Task: estimate the ML-hybrid DFT (HSE06) result for Cr3S12Sc2 (No. 2).
Answer: predicted band gap Eg 0.76 eV

Q: What does ML-hybrid DFT (HSE06) give for Cu2HgOS3Si (No. 31)?
A: The E_f is -0.76 eV atom⁻¹.